Values estimated by a neural network for known or invented materials:

compound & functional & interface energy [J/m²] \\
\hline
IrSn₂/ZnTe(110) metal-semiconductor junction & ML-r2SCAN & 0.93 \\
AuGa₂/diamond(100) metal-semiconductor junction & ML-r2SCAN & 4.03 \\
PtGe₂/CdSe(101̄0) metal-semiconductor junction & ML-r2SCAN & 0.77 \\
CoAl/Si(100) metal-semiconductor junction, with segregated O & ML-r2SCAN & -0.04 \\
ZrRh₃/InGaAs₂(001) metal-semiconductor junction & ML-r2SCAN & 0.30 \\
Lu₃Si₅/GaN(101̄0) metal-semiconductor junction & ML-r2SCAN & 0.08 \\
VCoSi/ZnO(101̄0) metal-semiconductor junction & ML-r2SCAN & 1.83 \\
HfB₂/Ga₂AsSb(001) metal-semiconductor junction & ML-r2SCAN & 2.02 \\